crystal & symmetry & functional & work function Φ [eV] \\
\hline
orthorhombic Ba6Ag2Au(153) slab & Fmmm & ML-r2SCAN+rVV10 & 2.50 \\